Learned estimates of DFT results:

formula, space group, functional, result
Fm-3m ErAs(100) on Fd-3m ZnAl2O4(100), -, ML-r2SCAN+rVV10, smallest cross-interface atomic separation 2.10 angstrom
Sc2MgMn, P4/mmm, ML-r²SCAN, localized surface plasmon resonance quality factor −ε1/ε2 at 633 nm 0.26
tetragonal Sr2CaLu2, P4/mbm, ML-r²SCAN, transverse contraction ratio 0.254
Gd2WO6, P21/m, ML-r2SCAN+U, energy advantage of parallel spin alignment over the best alternative arrangement -2 meV per magnetic atom
C4H4CdBr2Rh6, C2/c, ML-r2SCAN+rVV10, longitudinal speed of sound 3.54 km/s
YCu11Mn, C2/m, ML-r²SCAN, imaginary part of the interband dielectric function at 0.75 eV 75
orthorhombic SnAg2SiS4, Pmma, ML-r2SCAN shifted to the HSE06 gap, double refraction for 589 nm light 0.27
monoclinic Ca3Hg3Se4S2, Pc, ML-r2SCAN+rVV10, Debye temperature θD from the average phonon frequency 265 K
monoclinic Cs2MoF4, P21/c, ML-r²SCAN, F_vib(50 K) 32.5 meV atom⁻¹
monoclinic Zn3ZrTi2N6, Cc, ML-r²SCAN, hole Fröhlich coupling constant 1.28
rhombohedral RaSc2O(BO3)2, R32, ML-r2SCAN + SOC, linear spin-splitting coefficient for holes 0.0876 eV Å
monoclinic La6C2NiSe3, C2/m, ML-r²SCAN, real part ε1 of the complex permittivity for 633 nm light 5.4